Approximate values: calculated results with some random noise added.

Question: For a defect pair of a native O interstitial and a Ti dopant on a Zr site in m-zirconia, what is the E_b ((Ti_Zr–O_i)^{1+} formed from Ti_Zr^{0} + O_i^{1+}, energy cost of separating the pair) in approximate PBE0? Answer: about 0.47 eV.
Modelling Pnma CaZrO3(001) on F-43m CdS(110) with approximate r2SCAN+rVV10 with HSE06 band edges, one finds that the VBO (CaZrO3 relative to CdS) is -1.3 eV.
For reference, the approximate PBE0 E_b ((Na_Mg–Ti_Mg)^{1+} formed from Na_Mg^{1-} + Ti_Mg^{2+}, energy cost of separating the pair) for Na on Mg's site next to Ti on Mg's site in MgO (Fm-3m) is about 1.2 eV.
Property: CBO (WSi2N4 relative to phosphorene); system: a vertical WSi2N4/phosphorene heterostructure of monolayers; approximate r2SCAN+rVV10 with HSE06 band edges value: about 0.65 eV.
Within approximate HSE06, the E_b (neutral pair from neutral constituents, energy cost of separating the pair) for a defect pair of a Ga-site vacancy and a Zn dopant on a Ga site in CuAu-I ordered In0.5Ga0.5As (No. 115, an ordered alloy) (remark: Zn_Ga–v_Ga(-1) can rearrange into a lower defect; Zn_Ga–v_Ga can rearrange into a lower defect; v_Ga can rearrange into a lower defect) comes to about -0.01 eV.
Applied to Cd0.625Mg0.375S/Ge on Ge(110), approximate HSE06+SOC gives the VBO (Cd0.625Mg0.375S relative to Ge) as about -2.3 eV.
